Machine-learning estimates, not calculations

formula  symmetry  case  functional  remark  result
rutile TiO2  P42/mnm  Se on the O sublattice adjacent to substitutional La on the Ti site  estimated HSE06  -  binding energy (positive if they attract) (La_Ti(-1) + Se_O(0) → La_Ti–Se_O(-1)) 0 eV
wurtzite GaN  -  1NN complex of C substituting for N with one F atom in an interstitial position  estimated HSE06  shallow levels aren't counted  0/-1 level, VBM-referenced 1.82 eV
InGaZnO4  P2/m  interstitial oxygen beside a Ge_Ga substitution, an ordered alloy  ML-estimated HSE06  shallow levels aren't counted  position of the +1/-1 level above the VBM 2.34 eV
monoclinic HfO2  -  lithium on the hafnium site next to zirconium on the hafnium site  surrogate HSE06  shallow levels aren't counted  +1/0 level relative to the VBM 0.67 eV
β-Ga2O3  -  Cr_i-Cu_i pair  estimated HSE06  -  binding energy of the pair in charge state +4 -0.98 eV
rutile SnO2  -  Al on the Sn sublattice immediately neighbouring Hf on the Sn sublattice  surrogate HSE06  -  binding energy (positive if they attract) (between neutral defects) 0.19 eV
SiC  P63mc  In migration by the vacancy mechanism, 4H, on Si's site, paired with a vacancy of Si, charge -1  ML-predicted r2SCAN  -  migration barrier 4.91 eV
wurtzite BeO  -  complex of Ge substituting for Be and substitutional K on the Be sublattice  ML-HSE06  -  binding energy in the neutral charge state 3.55 eV
beta-Si3N4  -  complex of Ge replacing a Si atom and Sc replacing a Si atom  ML-predicted HSE06  shallow levels aren't counted  (0/-1) level measured from the valence band maximum 0.58 eV
alpha-quartz SiO2  -  Si vacancy next to a Na_i interstitial  ML-predicted HSE06  -  binding energy associated with v_Si(-1) + Na_i(+1) → v_Si–Na_i(0) 2.47 eV
hafnon (HfSiO4)  -  nearest-neighbor pair of copper at a silicon site and a C_Hf substitution  surrogate HSE06  shallow levels aren't counted  thermodynamic 0/-1 level above the valence band 1.57 eV
h-BN  P63/mmc  B on the N site paired with Sn on the B site  estimated HSE06  shallow levels aren't counted  +1/0 level, VBM-referenced 2.17 eV